Values estimated by a neural network for possibly hypothetical materials (not first-principles results).

Calculations on URbO3 [Pm-3m, cubic] with ML-r2SCAN+U yield a largest site-resolved magnetic moment of 0.97 μ_B.
Calculations on Ni2Cu5NaO12 [Pn-3, cubic] with ML-DFT (r2SCAN) yield a largest site-resolved magnetic moment of 0.98 μ_B.
With ML-DFT (r2SCAN), we obtain for CoScC [P42/mmc, tetragonal] a largest site-resolved magnetic moment of 1.35 μ_B.
Calculations on CrAlNiSiO6 [R3, rhombohedral] with ML-r2SCAN+U yield a largest site-resolved magnetic moment of 2.36 μ_B.
With ML-DFT (r2SCAN), we obtain for Pd5Ni2Ge [Cmmm, orthorhombic] a largest site-resolved magnetic moment of 1.06 μ_B.
Calculations on Re3RhGe [P213] with ML-DFT (r2SCAN) yield a largest site-resolved magnetic moment of 0.352 μ_B.
With ML-DFT (r2SCAN), we obtain for YGeRu3Zn [R3m, rhombohedral] a largest site-resolved magnetic moment of 0.77 μ_B.
With ML-DFT (r2SCAN), we obtain for PdMnTa2B2 [Pmn21, orthorhombic] a largest site-resolved magnetic moment of 2.40 μ_B.
Calculations on NaOs3In9 [Fd-3m] with ML-DFT (r2SCAN) yield a largest site-resolved magnetic moment of 0.287 μ_B.
Calculations on MnCa3Te4 [I-42m, tetragonal] with ML-r2SCAN+rVV10 yield a largest site-resolved magnetic moment of 4.4 μ_B.
With ML-DFT (r2SCAN), we obtain for NiHfP2 [P4/nmm, tetragonal] a largest site-resolved magnetic moment of 0.50 μ_B.
Calculations on Ga4Co8Fe3Ca [R-3m, rhombohedral] with ML-DFT (r2SCAN) yield a largest site-resolved magnetic moment of 3.03 μ_B.
Calculations on Se6RuTi3 [Amm2] with ML-DFT (r2SCAN) yield a largest site-resolved magnetic moment of 0.45 μ_B.
Calculations on MnTi2In [Pmmn, orthorhombic] with ML-DFT (r2SCAN) yield a largest site-resolved magnetic moment of 3.54 μ_B.
With ML-DFT (r2SCAN), we obtain for PdMn3Cr3 [Cmmm, orthorhombic] a largest site-resolved magnetic moment of 3.84 μ_B.
With ML-r2SCAN+U, we obtain for Rh6FeZn5O13 [P3m1, trigonal] a largest site-resolved magnetic moment of 3.66 μ_B.
With ML-DFT (r2SCAN), we obtain for Nd2Fe15Pt2 [R-3m] (remark: 4f moments left out) a largest site-resolved magnetic moment of 2.97 μ_B.
With ML-r2SCAN+U, we obtain for GaNi2LiO4 [C2, monoclinic] a largest site-resolved magnetic moment of 1.67 μ_B.
With ML-DFT (r2SCAN), we obtain for Zn3Ru8MnN3 [Pmma, orthorhombic] a largest site-resolved magnetic moment of 3.22 μ_B.
Calculations on NiAl15Co16 [Cmmm, orthorhombic] with ML-DFT (r2SCAN) yield a largest site-resolved magnetic moment of 0.77 μ_B.
With ML-DFT (r2SCAN), we obtain for Ni3SrAs3 [P63/mmc, hexagonal] a largest site-resolved magnetic moment of 0.236 μ_B.
Calculations on AgVFe2 [Fm-3m, cubic] with ML-DFT (r2SCAN) yield a largest site-resolved magnetic moment of 2.90 μ_B.
With ML-hybrid DFT (HSE06), we obtain for FeNa2F5 [C2/c, monoclinic] a largest site-resolved magnetic moment of 4.1 μ_B.
Calculations on Fe4CaEu5O18 [P1, triclinic] with ML-DFT (r2SCAN) yield a largest site-resolved magnetic moment of 5.7 μ_B.